# Surrogate-model predictions for known or invented materials (not simulated directly)

With ML-r²SCAN+rVV10, we obtain for a film of cubic NaBr (100) on zircon-type CaCrO₄ (101) (remark: this method failed a lab check) a work of separation of 0.4 J/m^2.
With ML-r²SCAN+rVV10, we obtain for a film of hexagonal Si₃N₄ (0001) on cubic GaN (111)A (remark: this method failed a lab check) a work of separation of 4.4 J/m^2.
With ML-r²SCAN+rVV10, we obtain for Pca21 Bi2MoO6(110) on Fd-3m Ge(100), fit 2 (remark: this method failed a lab check) a work of separation of 0.9 J/m^2.
Calculations on Pm-3m ScRh3(100) on I4/mcm Ba3SiO5(001) with ML-r²SCAN+rVV10 (remark: this method failed a lab check) yield a work of separation of 1.4 J/m^2.
Calculations on a film of rhombohedral CaGa₂As₂ (202̄5) on tetragonal Si₃Ge (112) [diamond structure (110)] with ML-r²SCAN+rVV10 (remark: this method failed a lab check) yield a work of separation of 1.4 J/m^2.
Calculations on Fm-3m BaF2(111) on P-3m1 AgScSe2(10-12) with ML-r²SCAN+rVV10 (remark: this method failed a lab check) yield a work of separation of 0.7 J/m^2.
Calculations on a film of bcc Ta (110) on tetragonal TaO₂ (100) with ML-r²SCAN+rVV10 (remark: this method failed a lab check) yield a work of separation of 3.1 J/m^2.
With ML-r²SCAN+rVV10, we obtain for a film of fcc Th (111) on cuprite Cu₂O (111) (remark: this method failed a lab check) a work of separation of 3.7 J/m^2.
With ML-r²SCAN+rVV10, we obtain for a film of hexagonal LiO (101̄0) on cubic La₂Hf₂O₇ (110) (remark: this method failed a lab check) a work of separation of 0.9 J/m^2.
Calculations on a film of cubic LaAlO₃ (110) on tetragonal BaTiO₃ (100) with ML-r²SCAN+rVV10 (remark: this method failed a lab check) yield a work of separation of 1.8 J/m^2.
With ML-r²SCAN+rVV10, we obtain for a film of rhombohedral As (0001) on trigonal SrMg₂Sb₂ (0001) (remark: this method failed a lab check) a work of separation of 0.5 J/m^2.
With ML-r²SCAN+rVV10, we obtain for a film of bcc Li (100) on antiperovskite Sr₃BiN (100) (remark: this method failed a lab check) a work of separation of 1.1 J/m^2.
Calculations on a film of orthorhombic BaAu₂P₄ (001) on cubic GaAs (111)B, fit 2 with ML-r²SCAN+rVV10 (remark: this method failed a lab check) yield a work of separation of 1.3 J/m^2.
With ML-r²SCAN+rVV10, we obtain for a film of hexagonal Co (0001) on orthorhombic AuSn₄ (110) (remark: this method failed a lab check) a work of separation of 2.2 J/m^2.
With ML-r²SCAN+rVV10, we obtain for a film of cubic Fe (100) on cubic SiGe (110) (remark: this method failed a lab check) a work of separation of 3.0 J/m^2.
Calculations on a film of tetragonal BiOCl (001) on hexagonal PtSb (101̄0) with ML-r²SCAN+rVV10 (remark: this method failed a lab check) yield a work of separation of 0.3 J/m^2.
Calculations on a film of orthorhombic SnS (100) on monoclinic Ga₂O₃ (100) with ML-r²SCAN+rVV10 (remark: this method failed a lab check) yield a work of separation of 0.4 J/m^2.
Calculations on a film of tetragonal WSi₂ (001) on fluorite-type PtIn₂ (111), fit 2 with ML-r²SCAN+rVV10 (remark: this method failed a lab check) yield a work of separation of 2.1 J/m^2.
With ML-r²SCAN+rVV10, we obtain for C2/m Ga2O3(100) on I-4 ZnGa2S4(100) (remark: this method failed a lab check) a work of separation of 0.2 J/m^2.
With ML-r²SCAN+rVV10, we obtain for a film of rutile RuO₂ (110) on tetragonal SrHCl (001) (remark: this method failed a lab check) a work of separation of 0.5 J/m^2.
Calculations on Pmn21 Cu2ZnSiS4(010) on I4/mmm La2O2Te(102), fit 2 with ML-r²SCAN+rVV10 (remark: this method failed a lab check) yield a work of separation of 0.5 J/m^2.
With ML-r²SCAN+rVV10, we obtain for Pm-3m SmRh(100) on C2/m CuAl(001) (remark: this method failed a lab check) a work of separation of 4.4 J/m^2.
With ML-r²SCAN+rVV10, we obtain for a film of orthorhombic Sr₃As₄ (010) on hexagonal MoSe₂ (0001) (remark: this method failed a lab check) a work of separation of 0.4 J/m^2.
With ML-r²SCAN+rVV10, we obtain for Fm-3m Pt(111) on P212121 Ag2SiO3(010) (remark: this method failed a lab check) a work of separation of 1.8 J/m^2.